Surrogate-model predictions

Compound  Symmetry  System  Method  Binding energy (positive if they attract) (C_Hf(-4) + Si_Hf(-1) → C_Hf–Si_Hf(-5)) [eV]
monoclinic HfO2  P21/c  C at a Hf site next to a Si atom occupying a Hf site  ML-estimated HSE06  0.6